Approximate values from a learned model for known or invented materials (not first-principles results).

Calculations on Sc5Si4 [P63/mcm] with ML-r2SCAN yield a lowest principal unscreened plasma frequency of 1.70 eV.